{"formula": "BaPt3In6", "sg": "Pmmn", "xc": "ML-DFT-r2SCAN", "Poisson ratio": 0.326}
{"formula": "Cd2MgSnSe4", "sg": "I-42m", "xc": "ML-DFT-r2SCAN", "mean longitudinal polar phonon [meV]": 21.0}